Machine-learning estimates, not calculations

- P-3m1 PtTe2(0001) on Fm-3m SrF2(110): ML-predicted r2SCAN+rVV10 (remark: this method failed a lab check: work of separation) ideal work of separation (W$_{sep}$) 0.2 J/m²
- V$_3$B$_4$(001)/Li$_2$AgSb(100) junction: ML-predicted r2SCAN+rVV10 (remark: this method failed a lab check: work of separation) ideal work of separation (W$_{sep}$) 2.4 J/m²
- Cu(100)/Zr$_2$Ni(110) junction: ML-predicted r2SCAN+rVV10 ideal work of separation (W$_{sep}$) 3.4 J/m²
- ZrN(100)/ZnAl$_2$S$_4$(100) junction: ML-predicted r2SCAN+rVV10 (remark: this method failed a lab check: work of separation) ideal work of separation (W$_{sep}$) 1.3 J/m²
- TiRe(110)/CuAlS$_2$(101) junction: ML-predicted r2SCAN+rVV10 (remark: this method failed a lab check: work of separation) ideal work of separation (W$_{sep}$) 2.4 J/m²
- Bi$_4$Se$_3$(0001)/Ti$_3$Al(0001) junction: ML-predicted r2SCAN+rVV10 ideal work of separation (W$_{sep}$) 2.7 J/m²
- P4/mmm BaNb4O6(100) on Pnma SrHfO3(010): ML-predicted r2SCAN+rVV10 (remark: this method failed a lab check: work of separation) ideal work of separation (W$_{sep}$) 3 J/m²
- Fd-3m Ge(110) on R-3m SrCN2(11-20): ML-predicted r2SCAN+rVV10 ideal work of separation (W$_{sep}$) 0.9 J/m²
- K(110)/ZrB$_{12}$(100) junction: ML-predicted r2SCAN+rVV10 ideal work of separation (W$_{sep}$) 1.3 J/m²
- YB$_2$(10$\bar{1}$1)/AgScSe$_2$(10$\bar{1}$2) junction: ML-predicted r2SCAN+rVV10 (remark: this method failed a lab check: work of separation) ideal work of separation (W$_{sep}$) 1.4 J/m²
- Cmcm Pd3S(001) on I41/amd HfSiO4(101): ML-predicted r2SCAN+rVV10 (remark: this method failed a lab check: work of separation) ideal work of separation (W$_{sep}$) 1.3 J/m²
- V$_3$Sb(111)/Ru(10$\bar{1}$0) junction: ML-predicted r2SCAN+rVV10 ideal work of separation (W$_{sep}$) 5.2 J/m²
- Pm-3m ScAl3(110) on P-6m2 MoP(10-11): ML-predicted r2SCAN+rVV10 ideal work of separation (W$_{sep}$) 3.3 J/m²
- Rh(111) on BaWO4(101) (scheelite structure): ML-predicted r2SCAN+rVV10 (remark: this method failed a lab check: a work of adhesion's change between two substrates) separation work 0.7 J/m²
- In$_6$S$_7$(100)/NdGaO$_3$(001) junction: ML-predicted r2SCAN+rVV10 ideal work of separation (W$_{sep}$) 1 J/m²
- SrGa$_4$(103)/Sr$_4$P$_2$O(110) junction: ML-predicted r2SCAN+rVV10 (remark: this method failed a lab check: work of separation) ideal work of separation (W$_{sep}$) 0.9 J/m²
- Fm-3m Pb(100) on F-43m CuI(110): ML-predicted r2SCAN+rVV10 (remark: this method failed a lab check: work of separation) ideal work of separation (W$_{sep}$) 0.3 J/m²
- TiPtGe(110)/Pb$_3$O$_4$(100) junction: ML-predicted r2SCAN+rVV10 ideal work of separation (W$_{sep}$) 3.2 J/m²
- Nb$_3$Au(110)/Ru$_7$B$_3$(11$\bar{2}$0) junction: ML-predicted r2SCAN+rVV10 ideal work of separation (W$_{sep}$) 5.4 J/m²
- Im-3m Na(110) on Im-3m Li(110): ML-predicted r2SCAN+rVV10 ideal work of separation (W$_{sep}$) 0.7 J/m²
- P63/mmc Zr(10-11) on P63/m Nb3S4(10-10): ML-predicted r2SCAN+rVV10 ideal work of separation (W$_{sep}$) 2.8 J/m²
- Fm-3m ScSb(100) on Fd-3m C(100): ML-predicted r2SCAN+rVV10 (remark: this method failed a lab check: work of separation) ideal work of separation (W$_{sep}$) 2.9 J/m²
- Pm-3m ScAl3(111) on P63/mmc Co(0001): ML-predicted r2SCAN+rVV10 ideal work of separation (W$_{sep}$) 3.6 J/m²
- HoTl(100)/ZrC(100) junction: ML-predicted r2SCAN+rVV10 ideal work of separation (W$_{sep}$) 2.6 J/m²
- hexagonal Co(0001)/Ca$_2$Sn(100) junction: ML-predicted r2SCAN+rVV10 (remark: this method failed a lab check: work of separation) ideal work of separation (W$_{sep}$) 1.6 J/m²
- R-3 NaBiO3(0001) on F-43m GaAs(110): ML-predicted r2SCAN+rVV10 ideal work of separation (W$_{sep}$) 0.3 J/m²
- TiRu(100)/HfH$_2$(101) junction: ML-predicted r2SCAN+rVV10 ideal work of separation (W$_{sep}$) 3.6 J/m²
- HoHg(111)/BaF$_2$(111) junction: ML-predicted r2SCAN+rVV10 (remark: this method failed a lab check: work of separation) ideal work of separation (W$_{sep}$) 0.9 J/m²
- InBi(001)/Zr$_2$InN(10$\bar{1}$0) junction: ML-predicted r2SCAN+rVV10 ideal work of separation (W$_{sep}$) 1.2 J/m²
- In(101)/Ta-terminated ε-Fe2N-type Ta$_2$N(10$\bar{1}$1) stack: ML-predicted r2SCAN+rVV10 (remark: this method has passed no lab check, and failed one on pairs that react) separation work 3.1 J/m²
- Pm-3m Ni3Ge(100) on I4/mcm Co2B(110): ML-predicted r2SCAN+rVV10 ideal work of separation (W$_{sep}$) 4.7 J/m²
- Nb(111)/IrGe$_4$(0001) junction: ML-predicted r2SCAN+rVV10 ideal work of separation (W$_{sep}$) 4.2 J/m²